Machine-learning estimates for known or invented materials (not first-principles results):

compound  symmetry  case  method  result
HAlTe2  I-42d  (105) surface  ML-RPBE  ΔE_H (RPBE) 0.48 eV
Cu1 Pt2 Sn3 Y6  Fm3̄m  -  ML-r2SCAN, quasi-harmonic to first order  r²SCAN orientation-averaged coefficient of linear thermal expansion at room temperature 12.7 10⁻⁶/K